# Learned estimates of DFT results for materials that may not exist (not simulated directly)

With ML-r2SCANh, we obtain for MoNa2O4 (P-1) an electronic permittivity of 2.60. With ML-r²SCAN, we obtain for PbCdGe2O6 (Cmcm) an electronic permittivity of 3.87. With ML-r²SCAN, we obtain for HfCa2O4 (Pbam) an electronic permittivity of 3.74. Calculations on Fe3CaO5 (Cmcm) with ML-HSE06 yield an electronic permittivity of 5.48. With ML-HSE06, we obtain for MgIn2Se4 (I-4) an electronic permittivity of 5.77. Calculations on GdNaP4O12 (P21/c) with ML-r²SCAN yield an electronic permittivity by r2SCAN of 2.61. Calculations on CuLu3GeSe7 (P63) with ML-r²SCAN yield an electronic permittivity by r2SCAN of 8.5. Calculations on Cr3RbO8 (C2/m) with ML-r2SCAN+U and HSE06 yield an electronic permittivity of 3.52. With ML-HSE06, we obtain for Ca2SrTe3 (P-3m1) an electronic permittivity of 5.63. Calculations on V2ZrSrO8 (P-3m1) with ML-r²SCAN yield an electronic permittivity of 3.67. Calculations on HgAg2GeO4 (Pc) with ML-r²SCAN yield an electronic permittivity of 6.01. With ML-r2SCAN and r2SCAN+rVV10, we obtain for Y2SrSe4 (P-3m1) an electronic permittivity of 5.74.